Within ML-r2SCAN, Mg3CoCu3H7 in P-3m1 is found to have a shear modulus of 47 GPa.
Within ML-r2SCAN, TiRu4Al in #216 is found to have a shear modulus of 58 GPa.
Al3In3Ge2O13 in #12 was studied in ML-r2SCAN, where its shear modulus equals 79 GPa.
Ir2Mo3O12 in #230 was studied in ML-r²SCAN+U, where its shear modulus equals 27 GPa.